Surrogate-model predictions (not first-principles results)

Q: What does ML-r²SCAN+rVV10 give for cobalt disilicide (110) (Fm-3m) on top of CaSnF6(01-12) (R-3) (remark: this method failed a lab check)?
A: The ideal work of separation is 0.51 J/m2.

Q: What does ML-r²SCAN+rVV10 give for barium oxide (100) (Fm-3m) on top of aluminum antimonide (110) (F-43m) (remark: this method failed a lab check)?
A: The ideal work of separation is 0.79 J/m2.

Q: What does ML-r²SCAN+rVV10 give for trinickel boride (010) (Pnma) on top of LaPd3(111) (Pm-3m) (remark: this method failed a lab check)?
A: The ideal work of separation is 3.50 J/m2.

Q: What does ML-r²SCAN+rVV10 give for potassium magnesium hydride (110) (Pm-3m) on top of calcium sulfate (100) (Cmcm) (remark: this method failed a lab check)?
A: The ideal work of separation is 0.73 J/m2.

Q: What does ML-r²SCAN+rVV10 give for R-3m RbSmSe2(10-14) on R-3m AgInO2(11-20) (remark: this method failed a lab check)?
A: The ideal work of separation is 1.02 J/m2.

Q: What does ML-r²SCAN+rVV10 give for RbTmO2(0001) (R-3m) on top of copper(110) (Fm-3m), coincidence cell 3 (remark: this method failed a lab check)?
A: The ideal work of separation is 0.44 J/m2.

Q: What does ML-r²SCAN+rVV10 give for P63/mmc AuSn(10-11) on F-43m GaN(110) (remark: this method failed a lab check)?
A: The ideal work of separation is 1.50 J/m2.

Q: What does ML-r²SCAN+rVV10 give for Pm-3m NbRh3(100) on R-3 YI3(0001) (remark: this method failed a lab check)?
A: The ideal work of separation is 0.91 J/m2.

Task: estimate the ML-r²SCAN+rVV10 result for iridium oxide (100) (P42/mnm) on top of ZrGeTe4(010) (Cmc21), coincidence cell 2 (remark: this method failed a lab check).
Answer: ideal work of separation 0.79 J/m2

Q: What does ML-r²SCAN+rVV10 give for I-4 Cu2ZnSnSe4(100) on R-3c GaF3(0001) (remark: this method failed a lab check)?
A: The ideal work of separation is 0.89 J/m2.

Q: What does ML-r²SCAN+rVV10 give for thorium monoselenide (100) (Fm-3m) on top of magnesium hydride (110) (P42/mnm) (remark: this method failed a lab check)?
A: The ideal work of separation is 0.77 J/m2.

Task: estimate the ML-r²SCAN+rVV10 result for P42/nmc ZrO2(001) on Ia-3 Lu2O3(100), fit 2 (remark: this method failed a lab check).
Answer: ideal work of separation 1.88 J/m2

Task: estimate the ML-r²SCAN+rVV10 result for Cu6Sn5(110) (C2/c) on top of zinc diphosphide (001) (P43212) (remark: this method failed a lab check).
Answer: ideal work of separation 1.10 J/m2

Q: What does ML-r²SCAN+rVV10 give for Pm-3m TaIr3(100) on P43212 ZnP2(001) (remark: this method failed a lab check)?
A: The ideal work of separation is 3.10 J/m2.

Q: What does ML-r²SCAN+rVV10 give for lithium zinc nitride (110) (F-43m) on top of hafnium oxide (111) (Fm-3m) (remark: this method failed a lab check)?
A: The ideal work of separation is 1.55 J/m2.

Q: What does ML-r²SCAN+rVV10 give for Pnma SrGd2O4(001) on C2 BaTi2O5(10-1) (remark: this method failed a lab check)?
A: The ideal work of separation is 1.62 J/m2.

Q: What does ML-r²SCAN+rVV10 give for I-43m Li3NbO4(100) on Cmcm BaNiS2(010) (remark: this method failed a lab check)?
A: The ideal work of separation is 0.56 J/m2.

Q: What does ML-r²SCAN+rVV10 give for bismuth(0001) (R-3m) on top of zinc telluride (111)B (F-43m) (remark: this method failed a lab check)?
A: The ideal work of separation is 0.39 J/m2.

Task: estimate the ML-r²SCAN+rVV10 result for F-43m CdS(100) on Pm-3m SrTiO3(110) (remark: this method failed a lab check).
Answer: ideal work of separation 0.77 J/m2

Task: estimate the ML-r²SCAN+rVV10 result for cesium bromide (110) (Pm-3m) on top of strontium hydride chloride (001) (P4/nmm) (remark: this method failed a lab check).
Answer: ideal work of separation 0.25 J/m2

Q: What does ML-r²SCAN+rVV10 give for aluminum antimonide (110) (F-43m) on top of YNiSb(110) (F-43m) (remark: this method failed a lab check)?
A: The ideal work of separation is 1.88 J/m2.

Task: estimate the ML-r²SCAN+rVV10 result for Pbcn CaNb2O6(010) on P-3m1 MgBr2(0001) (remark: this method failed a lab check).
Answer: ideal work of separation 0.23 J/m2

Task: estimate the ML-r²SCAN+rVV10 result for scandium(III) selenide (001) (Fddd) on top of AlInN2(100) (Pmc21) [wurtzite (11-20)] (remark: this method failed a lab check).
Answer: ideal work of separation 1.43 J/m2

Task: estimate the ML-r²SCAN+rVV10 result for LaGa2(10-12) (P6/mmm) on top of LaPb3(110) (Pm-3m) (remark: this method failed a lab check).
Answer: ideal work of separation 1.77 J/m2